Output of a DFT surrogate for materials that may not exist (not calculations):

ML-r²SCAN+rVV10 gives a-Ti₀.₅₇Ge₀.₂₈P₀.₁₅O₂.₀₇₅ (remark: a learned potential made the glass) an E of 78 GPa.
ML-r²SCAN+rVV10 gives a-SiAlBOxNy (Si:Al:B = 61:34:5, O:N = 50:50) (remark: a learned potential made the glass) an E of 171 GPa.